Surrogate-model predictions

When a TiAlN₂(110) [P4/mmm] [rock salt (100)]/indium(I) iodide (010) [Cmcm] stack is calculated with ML-r²SCAN+rVV10 (remark: this method failed a lab check: work of separation), the work of separation per unit area is 0.6 J/m2. When a palladium diantimonide (111) [Pa3̄]/LaMg₃(111) [Fm3̄m] stack is calculated with ML-r²SCAN+rVV10, the work of separation per unit area is 3 J/m2. When a Mo₃B₂(110) [P4/mbm]/BeO₂H₂(101) [P2₁2₁2₁] stack is calculated with ML-r²SCAN+rVV10 (remark: this method failed a lab check: work of separation), the work of separation per unit area is 0.8 J/m2. We ran ML-r²SCAN+rVV10 on dimolybdenum boride (101) (CuAl2 type) with a sodium(110) overlayer (remark: this method has passed no lab check, and failed one on pairs that react) and found that its interface separation energy is 1.46 J/m2. We ran ML-r²SCAN+rVV10 on a potassium(110) [Im3̄m]/PrCd(110) [Pm3̄m] stack and found that its work of separation per unit area is 0.67 J/m2. When a copper(110) [Fm3̄m]/zinc chloride (010) [Pna2₁] stack is calculated with ML-r²SCAN+rVV10 (remark: this method failed a lab check: work of separation), the work of separation per unit area is 1.05 J/m2. When a PdCoO₂(0001) [R3̄m]/arsenic triselenide (010) [P2₁/c] stack is calculated with ML-r²SCAN+rVV10 (remark: this method failed a lab check: work of separation), the work of separation per unit area is 2.37 J/m2. We ran ML-r²SCAN+rVV10 on a Pt₅Se₄(001) [P2₁/c]/Ba₂NF(101̄4) [R3̄m] stack (remark: this method failed a lab check: work of separation) and found that its work of separation per unit area is 1.42 J/m2. When Fm-3m K2Te(110) on P-3m1 Sm2O2S(0001) is calculated with ML-r²SCAN+rVV10, the work of separation per unit area is 0.29 J/m2. When a HoRh(110) [Pm3̄m]/strontium titanate (110) [Pm3̄m] stack is calculated with ML-r²SCAN+rVV10 (remark: this method failed a lab check: work of separation), the work of separation per unit area is 1.86 J/m2. When P-62m TaN(10-10) on Pnnm RuP2(010) is calculated with ML-r²SCAN+rVV10 (remark: this method failed a lab check: work of separation), the work of separation per unit area is 3.9 J/m2. When a tantalum diboride (0001) [P6/mmm]/silver gallium selenide (103) [I4̄2d] stack is calculated with ML-r²SCAN+rVV10 (remark: this method failed a lab check: work of separation), the work of separation per unit area is 2.82 J/m2.